Approximate values: calculated results with some random noise added.

[approximate DFT (r2SCAN)] The lowest energy found relative to the nearest pair (charge 0, 4.9 Å apart) for Se_P–Cd_In in zinc blende InP (F-43m) is 0.00 eV.
Note that the approximate DFT (r2SCAN) lowest energy found relative to the nearest pair (charge +2, 4.71 Å apart) for Si_Al–O_As in zinc blende AlAs is about -0.68 eV.
What does approximate DFT (r2SCAN) give for the lowest energy found relative to the nearest pair (charge +1, 4.26 Å apart) of Va_O–Ga_Sn in tetragonal rutile SnO2? about 0.80 eV.
Modelling Ta_Hf–N_O in monoclinic HfO2 (P21/c) with approximate DFT (r2SCAN), one finds that the lowest energy found relative to the nearest pair (charge 0, 4.02 Å apart) is 0.33 eV.
The lowest energy found relative to the nearest pair (charge -4, 4.2 Å apart) that approximate DFT (r2SCAN) assigns to Sr_Hf–C_O in ZrHfO4 (Pc, modeled as an ordered alloy) is -0.7 eV.
Result for Va_O–N_O in tetragonal SnO, approximate DFT (r2SCAN) level, lowest energy found relative to the nearest pair (charge +1, 4.94 Å apart): 0.41 eV.
Approximate DFT (r2SCAN) predicts the lowest energy found relative to the nearest pair (charge -2, 4.6 Å apart) for Sc_Hf–N_O in monoclinic HfO2 to be -0.30 eV.
The approximate DFT (r2SCAN) result for the lowest energy found relative to the nearest pair (charge +2, 4.9 Å apart) of Si_In–Se_P in zinc blende InP is -0.48 eV.
The approximate DFT (r2SCAN) number for the lowest energy found relative to the nearest pair (charge +1, 3.79 Å apart) of Mg_Zn–F_O in wurtzite ZnO (P63mc) is about 0.0 eV.
Within the approximate DFT (r2SCAN) approximation, the lowest energy found relative to the nearest pair (charge -2, 2.95 Å apart) for Mg on C's site next to Si on C's site in C (Fd-3m) takes the value -1.76 eV.
Note on Sb_Ge–F_O in rutile GeO2: lowest energy found relative to the nearest pair (charge +2, 4.41 Å apart) with approximate DFT (r2SCAN) is about -0.39 eV.
This section concerns Y_Zr–C_O in ZrHfO4 (Pc, modeled as an ordered alloy), whose lowest energy found relative to the nearest pair (charge -3, 4.03 Å apart) in approximate DFT (r2SCAN) is -0.4 eV.
Going by approximate DFT (r2SCAN), the lowest energy found relative to the nearest pair (charge +2, 5.31 Å apart) for Zr_Y–Ge_Y in C-type Y2O3 should be about 0.14 eV.
